- Al3Sc (111) on a Pd-terminated PdCoO2 (0001) substrate: ML-r2SCAN+rVV10 (remark: this method failed a lab check) work of separation 5.3 J/m2
- La4HfRuCO11 (space group R-3, #148): ML-hybrid DFT (HSE06) estimated band gap Eg 2.7 eV
- amorphous aluminum magnesium oxide (Mg/(Al+Mg) = 0.15): ML-DFT (r2SCAN) (remark: a learned potential made the glass) DC dielectric constant 9
- amorphous As92La8 oxide: ML-DFT (r2SCAN) (remark: a learned potential made the glass) energy of formation -1.9 eV/atom
- zinc-blende magnesium oxide, substitutional Fe impurity at the Mg site: an ML model of the study of a defect (r2SCAN, against HSE06's band edges) (remark: further charges may be stable) E_f(defect) at EF = (EV + EC)/2 for the most favorable chemical potentials 0.0 eV
- Th2Pd (space group I4/mcm, #140): ML-r2SCAN+rVV10 estimated band gap Eg 0.0 eV
- ZnZrN2 (space group Cm, #8): ML-hybrid DFT (HSE06) estimated band gap Eg 2.9 eV
- PdLa2S4O16 (space group P-1): ML-r2SCAN+rVV10 modulus of rigidity (G) 21 GPa